Al₄AgGeSb₃ (space group No. 215)
functional: ML-r2SCAN+D4
K_0: 62 GPa

Mn2C (space group R-3m)
functional: ML-r²SCAN
K_0: 144 GPa